Estimates, from a fitted model

ML-estimated unit-cell parameter a [nm]:
IrVCo2 [Fm-3m, No. 225]: 0.3923
YNaLi2Br6 [Fm-3m, No. 225]: 0.995
Nd3Ga13Rh4 [Pm-3n]: 0.691
B2ZnC4N4 [Fd-3m, No. 227]: 0.873
Ni2Fe10Lu [I4/mmm, No. 139]: 0.792
CoCdLiCl6 [P-31c, No. 163]: 0.5193
Ni9Sn7Sc5 [P-6, No. 174]: 0.773
BiMnSrF [P4/nmm, No. 129]: 0.4378